Estimated by a model fitted to DFT

Task: estimate the ML-r2SCAN+rVV10 result for cubic BaS(100) grown on tetragonal Cu2HgSiTe4(001).
Answer: work of separation 0.69 J/m²

Q: What does ML-r2SCAN+rVV10 give for cubic Pt(100) grown on cubic KI(110) (remark: this method failed a lab check: work of separation)?
A: The work of separation is 0.9 J/m².

Task: estimate the ML-r2SCAN+rVV10 result for orthorhombic TiGe2(111) grown on hexagonal CuI(11-20) (remark: this method failed a lab check: work of separation).
Answer: work of separation 0.54 J/m²

Task: estimate the ML-r2SCAN+rVV10 result for orthorhombic Nb2B3(010) grown on orthorhombic BaZnF4(010) (remark: this method failed a lab check: work of separation).
Answer: work of separation 0.68 J/m²